The following values are all machine-learning estimates of the named functional's results, rather than calculations or measurements. Some random noise has been added.

ML-predicted DFT-r2SCAN segregation energy per atom (most stable interface position minus a position inside the semiconductor) for an extra Cr atom between lattice sites at the interface of Si(100) with an overlayer of Ag3Sn (remark: an idealized interface): -1.2 eV.
The best-site segregation energy for an interstitial W atom at the NiSi2/Ge(111) interface (remark: an idealized interface), according to ML-predicted DFT-r2SCAN, is -4.2 eV.
If ML-predicted DFT-r2SCAN is used for Ag at an interstitial site at the CoSi2/Si(111) interface (remark: an idealized interface), the resulting bulk-to-interface segregation energy is -0.69 eV.
Within the ML-predicted DFT-r2SCAN approximation, the interfacial segregation energy for the ZrSi2/Ge(110) heterointerface hosting a substitutional Si atom (remark: an idealized interface) takes the value about -0.1 eV.
The segregation energy (negative when the best interface site is more stable than a site inside the semiconductor) for Te at a site normally held by Si at the interface that SiGe(100) forms with Sc2Sb (relaxed from COD 8100587) (remark: an idealized interface), according to ML-predicted DFT-r2SCAN, is -3.10 eV.
Note that the ML-predicted DFT-r2SCAN segregation energy (best interface site versus semiconductor bulk, negative values favour pile-up) for one Zr atom in an interstitial position at the junction of Pd and Si(110) (remark: an idealized interface) is -2.93 eV.
The table lists the ML-predicted DFT-r2SCAN bulk-to-interface segregation energy for As occupying one Si site at the interface of SiGe(110) with an overlayer of TaSi2 (remark: an idealized interface) as -1.1 eV.
According to ML-predicted DFT-r2SCAN, the dopant segregation energy (positive if the dopant prefers the semiconductor interior to every interface site) for N at a site normally held by Si where V (bcc) meets SiGe(100) (remark: an idealized interface) equals about -3.5 eV.
In this work, the bulk-to-interface transfer energy (dopant energy at the best interface site minus that in the semiconductor) for an interstitial Au atom at the boundary between SiGe(100) and a film of HfSi (remark: an idealized interface) at the ML-predicted DFT-r2SCAN level is -3.0 eV.
Modelling Al on the Si sublattice at the interface between Nb (bcc) and Si(110) (remark: an idealized interface) with ML-predicted DFT-r2SCAN, one finds that the interface segregation energy is -1.82 eV.
Here the segregation energy per atom (most stable interface position minus a position inside the semiconductor) for an extra Sc atom between lattice sites in the interfacial region of Pt3Si (cementite type)/SiGe(110) (remark: an idealized interface) is given by ML-predicted DFT-r2SCAN as -3.1 eV.
Evaluating the best-site segregation energy for an extra Mo atom between lattice sites at the interface that Si(100) forms with NbGe2 (remark: an idealized interface) with ML-predicted DFT-r2SCAN gives -2.0 eV.
